According to ML-r2SCAN meta-GGA, cubic BAlO$_3$ in Pm-3m has a bulk modulus B of 263 GPa.
According to ML-r2SCAN with HSE06 band edges, chlorine at the oxygen position in rhombohedral ordered Ga$_{1.5}$Al$_{0.5}$O$_3$ in R-3 (remark: further charges may be stable) has a (+/0) level relative to the valence band maximum of 5.19 eV.
According to ML-r2SCAN+rVV10, triclinic C$_{16}$H$_{13}$IN$_2$O in P-1 has an average electron effective mass of 6.3 m_0.
At the ML-r2SCAN meta-GGA level, monoclinic NiC$_2$ in P2$_1$/m shows an E$_f$ of 0.26 eV/atom.
According to ML-r2SCAN+rVV10, orthorhombic Ag$_3$ScBa$_4$Ge$_{21}$ in Pmmm has a bulk modulus B of 63 GPa.
According to ML-r2SCAN+rVV10 with HSE06 band edges, Fddd TiSi2(001) on C2/m HgCdO2(100), fit 2 (remark: this method failed a lab check) has a Schottky barrier to the conduction band of -0.04 eV.
At the ML-r2SCAN+rVV10 with HSE06 band edges level, HfO$_2$(010) [Pbca] grown on Ca$_3$PN(110) [Pm-3m] shows a valence band step from the substrate to the film of -4.64 eV.
According to an ML model of the study of adsorption in HSE06 (starting from r2SCAN+rVV10's structures), a (100) slab of tetragonal GaZn$_4$Rb$_3$F$_{12}$ in I4mm has an E$_{ads}$ of CO (HSE06) of -0.24 eV.
At the ML-r2SCAN+rVV10 with HSE06 band edges level, aluminum at the hafnium position in trigonal HfS$_2$ (hafnium disulfide) in P-3m1 (remark: further charges may be stable) shows an acceptor ionization energy (0/-) of 0.17 eV.
According to ML-r2SCAN meta-GGA, Ca4Pt4Ge3 in P1 has an E$_f$ of -0.97 eV/atom.
At the ML-r2SCAN+rVV10 level, a (211) slab of cubic TlRbFr$_2$Br$_6$ in Fm-3m shows a surface energy σ of 0.23 J m⁻².
At the ML model of a dielectric-dependent hybrid with spin–orbit coupling level, PbZr0.25Ti0.75O3/CaHfO3 on Ba0.5Pb0.5TiO3(001) (remark: this method failed a lab check) shows a conduction band step from the first layer to the second layer of 2.94 eV.
According to ML-r2SCAN+rVV10 with HSE06 band edges, the Ta(110)/LiTaO$_3$(11−20) interface has a Schottky barrier to the conduction band of 1.08 eV.
At the ML-r2SCAN+rVV10 with HSE06 band edges level, Hf(0001) on SrF2(111) (fluorite structure) shows a Schottky barrier to the conduction band of 2.18 eV.
According to ML-r2SCAN+rVV10, bilayer VO(OH)$_2$ (remark: this method failed a lab check) has an energy per unit area required to separate the layers of 0.933 J m⁻².
At the ML-r2SCAN meta-GGA level, orthorhombic InCuSiS$_4$ in Imma (T = 300 K) shows an isotopically pure lattice thermal conductivity of 4.4 W/mK.